Properties predicted by machine learning for known or invented materials (not simulated directly)

When K₂MgSi₂O₆ [P4/mmm] is calculated with ML-r2SCAN, the electronic contribution to the dielectric constant from r2SCAN is 2.5.

When RbScHBV2O9 [P-1] is calculated with ML-r2SCAN, the ion-clamped dielectric constant is 3.2.

When BaLa₂CrO₅ [Immm] is calculated with ML-HSE06, the ion-clamped dielectric constant is 4.6.

When Cd3SrO4 [Pmn21] is calculated with ML-HSE06, the ion-clamped dielectric constant is 3.9.

When LaY₂ScGa₂Ag₆O₁₂ [C2/c] is calculated with ML-r2SCAN, the ion-clamped dielectric constant is 5.0.

When Ba3Fe2TiO9 [P2/c] is calculated with ML-HSE06, the ion-clamped dielectric constant is 6.6.

When BaAgGaF₆ [C2/c] is calculated with ML-HSE06, the ion-clamped dielectric constant is 2.2.

When Y₃IrO₆ [R3̄] is calculated with ML-HSE06, the ion-clamped dielectric constant is 4.1.

We ran ML-r2SCAN on Na₂In₂SiS₆ [Cc] and found that its electronic contribution to the dielectric constant from r2SCAN is 4.3.

We ran ML-r2SCAN on K₂VSbSeS₄ [Pnma] and found that its ion-clamped dielectric constant is 4.9.

We ran ML-r²SCAN and r²SCAN+rVV10 on InPO₂S₂ [P1] and found that its ion-clamped dielectric constant is 4.1.

We ran ML-r2SCAN on CaPtO3 [Cmcm] and found that its ion-clamped dielectric constant is 6.4.

When RbKSnSe₃ [P3] is calculated with ML-HSE06, the ion-clamped dielectric constant is 4.1.

We ran ML-HSE06 on Sr₂HfO₄ [Pbca] and found that its ion-clamped dielectric constant is 3.6.

When GdBiO2Br2 [P4mm] is calculated with ML-r2SCAN, the electronic contribution to the dielectric constant from r2SCAN is 5.2.

When NiAsSe₃ [C2/m] is calculated with ML-r2SCAN, the ion-clamped dielectric constant is 12.

When Pt(H₃PO₄)₂(H₂PO₄)₂ [P1̄] is calculated with ML-r²SCAN+U+rVV10 and HSE06, the ion-clamped dielectric constant is 2.4.

When Ga₃ZrO₆ [R3̄] is calculated with ML-r2SCAN, the electronic contribution to the dielectric constant from r2SCAN is 4.6.

We ran ML-r2SCAN on RbTaRu₃W₃S₁₄ [I4] and found that its electronic contribution to the dielectric constant from r2SCAN is 9.

We ran ML-HSE06 on Mg2As2O7 [P-3] and found that its ion-clamped dielectric constant is 2.9.

When MgZnMo₂N₄ [R3m] is calculated with ML-HSE06, the ion-clamped dielectric constant is 11.

When SrNb₄CdO₁₂ [P2₁] is calculated with ML-r2SCAN, the ion-clamped dielectric constant is 5.2.

We ran ML-r2SCAN on CdMg₂N₂ [P3m1] and found that its ion-clamped dielectric constant is 7.0.

When Ho₂ZnS₄ [Pnma] is calculated with ML-HSE06, the ion-clamped dielectric constant is 5.2.